Calculated results with some random noise added

crystal & system & functional & remark & result \\
\hline
monoclinic HfO$_{2}$ & Si$_{Hf}$–V$_{O}$ & approximate HSE06 hybrid DFT & - & complex binding energy (> 0 is attractive) for neutral pair from neutral constituents 0.94 eV \\
sapphire (Al$_{2}$O$_{3}$) & C$_{O}$–Ge$_{Al}$ & approximate HSE06 hybrid DFT & C_O–Ge_Al(+3) has rearranged away from the named sites & complex binding energy (> 0 is attractive) for C$_{O}^{••}$ + Ge$_{Al}^{•}$ ⇌ (C$_{O}$–Ge$_{Al}$)$^{•••}$ 0.46 eV \\